Estimates for ideal, clean interfaces

film of tetragonal CuAu(001) on tetragonal PaAs₂(001) | estimated r2SCAN+rVV10 | work of separation 2.74 J m-2
Immm Na2PtO2(011) on Pnma GdAlO3(110) | estimated r2SCAN+rVV10 | work of separation 1.42 J m-2
film of hexagonal Hf(0001) on tetragonal Ba₂CaWO₆(101) | estimated r2SCAN+rVV10 (remark: this method failed a lab check: work of separation) | work of separation 1.62 J m-2
La(001)/MnP-type IrSi(011) stack | estimated r2SCAN+rVV10 (remark: this method has passed no lab check, and failed one on pairs that react) | work of separation 3.36 J m-2
film of cubic K₂O(111) on rhombohedral KErTe₂(0001) | estimated r2SCAN+rVV10 | work of separation 0.64 J m-2
film of bcc Na(110) on rhombohedral B₆As(101̄1) | estimated r2SCAN+rVV10 (remark: this method failed a lab check: work of separation) | work of separation 1.75 J m-2
film of orthorhombic Mo₂C(101) on hexagonal MoC(101̄0) | estimated r2SCAN+rVV10 | work of separation 5.14 J m-2
film of bcc K(100) on fcc Co(110) | estimated r2SCAN+rVV10 | work of separation 1.09 J m-2